Rough figures, taken from calculations and perturbed at random

Task: estimate the approximate DFT-HSE06 result for Ge on Si's site next to interstitial Cu in α-quartz SiO2 (P3221) (remark: the host may rearrange around Ge_Si–Cu_i(-1)).
Answer: charge-state transition level (+/-) under the CBM 3.01 eV

Q: What does approximate DFT-HSE06 give for a Zr–vacancy defect pair (Zr(Ga)–V(Ga)) in monoclinic gallium oxide (remark: Zr_Ga–v_Ga can rearrange into a lower defect; v_Ga can rearrange into a lower defect)?
A: The binding energy (> 0 is attractive) for (Zr(Ga)–V(Ga)) (q = 0) from Zr(Ga) (q = +1) + V(Ga) (q = -1) is 0.31 eV.

Task: estimate the approximate DFT-HSE06 result for Cr hopping between interstitial positions in zinc-blende ZnTe (q=0, unpaired electrons: 4) (remark: The search reached its limit of time before it had tried every likely hop, so a lower path is likelier than usual; In r2SCAN, at the highest saddle, a mostly filled level lies 0.15 eV above the host's conduction edge, so with that method's gap the defect may not hold this charge there; The lowest form's or the saddle's largest moves, in the smaller cell and then in HSE06, add up to over 0.8 Å, so HSE06's value is less sure).
Answer: E_mig for 3D diffusion 1.09 eV

Q: What does approximate DFT-HSE06 give for a C–C defect pair (C(B)–C(N)) in h-boron nitride?
A: The binding energy (> 0 is attractive) for (C(B)–C(N)) (q = +1) from C(B) (q = +1) + C(N) (q = 0) is 0.96 eV.

Q: What does approximate DFT-HSE06 give for a Hf–vacancy defect pair (Hf(Zr)–V(Zr)) in monoclinic zirconia (P2_1/c) (remark: the host may rearrange around Hf_Zr–v_Zr(0); the host may rearrange around Hf_Zr–v_Zr(-1); Hf_Zr–v_Zr can rearrange into a lower defect)?
A: The acceptor ionization energy (0/-) is 2.29 eV.

Task: estimate the approximate DFT-HSE06 result for a Ga–Te defect pair (Ga(As)–Te(As)) in zinc-blende gallium arsenide (F-43m).
Answer: acceptor ionization energy (0/-) 0.89 eV

Task: estimate the approximate DFT-r2SCAN result for migration of the Sb(Si)–V(Si) pair in diamond-cubic silicon (q=-1).
Answer: E_mig for 3D diffusion 1.26 eV

Task: estimate the approximate DFT-HSE06 result for vanadium hopping between interstitial positions in polar orthorhombic hafnium oxide (q=+2, unpaired electrons: 3) (remark: r2SCAN's barrier changed by +0.32 eV from the smaller supercell to the larger, so it may not be converged in the cell's size).
Answer: migration barrier along [0 0 1] 3.42 eV

Task: estimate the approximate DFT-HSE06 result for a Si–vacancy defect pair (Si(Ga)–V(N)) in hexagonal gallium nitride.
Answer: charge-state transition level (+/0) referenced to the VBM 2.29 eV

Q: What does approximate DFT-HSE06 give for Mg on Al's site next to interstitial Cu in α-Al2O3 (R-3c) (remark: Mg_Al–Cu_i can rearrange into a lower defect)?
A: The binding energy (> 0 is attractive) for neutral pair from neutral constituents is 7.71 eV.

Q: What does approximate DFT-HSE06 give for Ge on C's site next to Sn on C's site in C (Fd-3m) (remark: Ge_C–Sn_C(0) may not be converged)?
A: The binding energy (> 0 is attractive) for EF at midgap is -3.3 eV.

Task: estimate the approximate DFT-HSE06 result for C on O's site next to F on O's site in bixbyite In2O3 (Ia-3) (remark: C_O–F_O(+7) may not be converged; the host may rearrange around C_O–F_O(+5); C_O–F_O(+5) may not be converged).
Answer: charge-state transition level (7+/5+) referenced to the VBM 0.42 eV

Task: estimate the approximate DFT-HSE06 result for La on Zr's site next to Ti on Hf's site in HfZrO4 (Pc) (an ordered alloy).
Answer: acceptor ionization energy (0/-) 0.78 eV

Task: estimate the approximate DFT-HSE06 result for a Sc–vacancy defect pair (Sc(Si)–V(C)) in 4H-silicon carbide.
Answer: binding energy (> 0 is attractive) for (Sc(Si)–V(C)) (q = 0) from Sc(Si) (q = -1) + V(C) (q = +1) 3.16 eV

Q: What does approximate DFT-HSE06 give for a vacancy–H defect pair (V(Ge)–H(i)) in alpha-quartz germanium dioxide (P3_121) (remark: v_Ge–H_i can rearrange into a lower defect; v_Ge can rearrange into a lower defect)?
A: The binding energy (> 0 is attractive) for (V(Ge)–H(i)) (q = 0) from V(Ge) (q = -1) + H(i) (q = +1) is 3.29 eV.

Task: estimate the approximate DFT-HSE06 result for As hopping between interstitial positions in zinc-blende cadmium telluride (q=+1).
Answer: E_mig for 3D diffusion 0.59 eV